Estimates for ideal, clean interfaces

surrogate r2SCAN+rVV10 predicts that BaCl₂(001) [Pnma]/K₂Pt(111) [Fm3̄m] has a work of separation of 0.5 J/m².